Surrogate-model predictions

diamond cubic Si (Fd-3m), Ge on Si's site next to interstitial vanadium (V, which isn't a vacancy) / ML-estimated hybrid DFT (HSE06) (remark: shallow levels aren't counted) / transition level above valence band (+1/0) 1.01 eV
monoclinic hafnium oxide (P2_1/c), interstitial vanadium atom paired with an arsenic-on-oxygen substitution / estimated hybrid DFT (HSE06) / binding energy (positive if they attract) (between neutral defects) 2.65 eV
alpha-alumina (R-3c), (Si_Al–P_Al) defect complex / ML-predicted hybrid DFT (HSE06) (remark: shallow levels aren't counted) / transition level above valence band (-1/-3) 6.79 eV
monoclinic zirconia, (Zn_Zr–Si_Zr) defect complex / estimated hybrid DFT (HSE06) / binding energy (positive if they attract) (Fermi level at the conduction band's bottom) -0.09 eV
C-type yttrium oxide, (Ta_Y–Sb_Y) defect complex / ML-hybrid DFT (HSE06) (remark: shallow levels aren't counted) / transition level above valence band (+2/0) 4.2 eV
β-gallium oxide, diffusion of interstitial molybdenum, charge state +3 / ML-predicted hybrid DFT (HSE06) / migration barrier 1.51 eV
bixbyite indium oxide, oxygen-vacancy-assisted migration of oxygen-site selenium, charge state 0 / ML-predicted DFT (r2SCAN) / migration barrier 2.92 eV
BN (F-43m), Zr on B's site next to a vacancy of B / ML-hybrid DFT (HSE06) / binding energy (positive if they attract) (Zr_B(+1) + v_B(-1) → Zr_B–v_B(0)) 3.12 eV
hafnium silicate (HfSiO4) (I4_1/amd), (P_O–Cu_Hf) defect complex / ML-predicted hybrid DFT (HSE06) / binding energy (positive if they attract) (Cu_Hf(-1) + P_O(+5) → Cu_Hf–P_O(+4)) 5.21 eV
4H-SiC (P63mc), Sc on Si's site next to interstitial N / ML-hybrid DFT (HSE06) (remark: shallow levels aren't counted) / transition level above valence band (+2/+1) 0.12 eV
sinoite (disilicon dinitride oxide), (Cl_O–As_Si) defect complex / ML-predicted hybrid DFT (HSE06) (remark: shallow levels aren't counted) / transition level above valence band (-2/-4) 6.51 eV
rutile titanium dioxide, diffusion of interstitial silicon, charge state 0 / ML-predicted DFT (r2SCAN) / migration barrier 1.04 eV
HZO (HfZrO4) (Pc), (V_Zr–La_Zr) defect complex, an ordered alloy / ML-predicted hybrid DFT (HSE06) / binding energy (positive if they attract) (La_Zr(0) + v_Zr(0) → La_Zr–v_Zr(0)) 1.23 eV
gallium nitride (GaN), (La_Ga–C_N) defect complex / ML-hybrid DFT (HSE06) (remark: shallow levels aren't counted) / transition level above valence band (+1/0) 0.57 eV
magnesium oxide (MgO), diffusion of interstitial carbon, charge state -2 / ML-estimated DFT (r2SCAN) / migration barrier 2.13 eV
beta-silicon nitride, (Sr_Si–P_N) defect complex / estimated hybrid DFT (HSE06) / binding energy (positive if they attract) (P_N(0) + Sr_Si(-1) → P_N–Sr_Si(-1)) 1.1 eV